Estimates, from a fitted model

Columns: ML-estimated elastic constant C11 [GPa]; ML-estimated thermal conductivity λ [W/(m K)]; ML-estimated Young's modulus E [GPa]; ML-estimated volume per atom V₀ [Å³]; ML-estimated enthalpy of formation [eV/atom]
Ti0.73V0.27 142 14.1 84 16.52 0.00
Fe0.69Ni0.31 143 63 146 12.05 -0.01
WB2O6 141 8.4 90 11.64 -2.36
LuB2Co2C [I4/mmm] 318 24.5 219 10.47 -0.48
Mo0.8Pt0.2 450 16.7 275 15.41 -0.09
Lu2Re0.3Ru0.7O5 266 2.72 186 12.17 -2.95
SbO 71 3.54 59 18.10 -1.20
Mg0.81Y0.28Cl2.19 57 1.95 31.7 23.9 -2.28
Zr0.9Pt0.1O0.82 331 8.1 235 13.56 -2.74
TaRu12 507 43.0 437 13.92 -0.06
Rb2Na2GeIrF12 52 1.24 38.7 15.01 -2.60
TaNbV 260 16.4 135 16.82 -0.06
Yb3Al2Sb3P2 113 1.55 75 24.9 -0.92
Si0.8Cu6.32W0.836Mo0.044 234 20.3 176 12.16 0.03
RbCa13Mn3F33 135 2.53 89 13.67 -3.96
Ar0.75I0.25 11.8 2.09 9.0 39.9 -0.38